Machine-learning estimates, not calculations

Fd-3m MgCu2(100) covered by P63/mmc Ti2AlN(0001) | ML-r2SCAN+rVV10 | work of interfacial separation: 3.7 J m-2